Calculated results with some random noise added

Crystal; System; Functional; Binding energy (energy released on pairing) for La_Hf^{×} + Nb_Hf^{•} → (La_Hf–Nb_Hf)^{•} [eV]
baddeleyite-type HfO2; defect pair of a lanthanum-on-hafnium substitution and a niobium-on-hafnium substitution (La_Hf–Nb_Hf); approximate HSE06 hybrid DFT; 0.2